Values estimated by a neural network for materials that may not exist (not first-principles results)

1. junction between In₀.₅₆₂₅Al₀.₂₅Ga₀.₁₈₇₅As and In₀.₃₇₅Al₀.₆₂₅As₀.₇₅P₀.₂₅ (substrate: InP(001)): ML-HSE06 + spin-orbit coupling (remark: this method failed a lab check) conduction band step from In₀.₅₆₂₅Al₀.₂₅Ga₀.₁₈₇₅As to In₀.₃₇₅Al₀.₆₂₅As₀.₇₅P₀.₂₅ 0.6 eV
2. junction between In₀.₂₅Al₀.₅Ga₀.₂₅N and AlN (substrate: AlN(0001)): ML-HSE06 + spin-orbit coupling (remark: this method failed a lab check) conduction band step from In₀.₂₅Al₀.₅Ga₀.₂₅N to AlN 1.7 eV
3. junction between Ga₀.₂₅Al₀.₇₅P and GaP₀.₈₇₅As₀.₁₂₅ (substrate: GaP(001)): ML-HSE06 + spin-orbit coupling (remark: this method failed a lab check) conduction band step from Al₀.₇₅Ga₀.₂₅P to GaAs₀.₁₂₅P₀.₈₇₅ 0.5 eV
4. junction between InSb₀.₀₆₂₅As₀.₉₃₇₅ and GaAs (substrate: In₀.₃₇₅Al₀.₆₂₅As(001)): ML-HSE06 + spin-orbit coupling (remark: this method failed a lab check) conduction band step from InAs₀.₉₃₇₅Sb₀.₀₆₂₅ to GaAs 0.5 eV
5. junction between InAs and In₀.₁₈₇₅Al₀.₃₁₂₅Ga₀.₅As₀.₃₇₅Sb₀.₆₂₅ (substrate: InP(001)): ML-HSE06 + spin-orbit coupling (remark: this method failed a lab check) conduction band step from InAs to In₀.₁₈₇₅Al₀.₃₁₂₅Ga₀.₅As₀.₃₇₅Sb₀.₆₂₅ 1.0 eV
6. junction between Cd₀.₅₆₂₅Zn₀.₄₃₇₅Se and Si (substrate: Si(001)): ML-HSE06 + spin-orbit coupling (remark: this method failed a lab check) conduction band step from Zn₀.₄₃₇₅Cd₀.₅₆₂₅Se to Si 0.1 eV
7. junction between InAs and In₀.₂₅Al₀.₇₅As₀.₇₅P₀.₂₅ (substrate: In₀.₅Ga₀.₅P(001)): ML-HSE06 + spin-orbit coupling (remark: this method failed a lab check) conduction band step from InAs to In₀.₂₅Al₀.₇₅As₀.₇₅P₀.₂₅ 0.8 eV
8. junction between ZnTe₀.₆₂₅S₀.₃₇₅ and Mg₀.₄₃₇₅Cd₀.₅₆₂₅Se (substrate: Zn₀.₃₇₅Cd₀.₆₂₅Se(001)): ML-HSE06 + spin-orbit coupling (remark: this method failed a lab check) conduction band step from ZnS₀.₃₇₅Te₀.₆₂₅ to Cd₀.₅₆₂₅Mg₀.₄₃₇₅Se -0.5 eV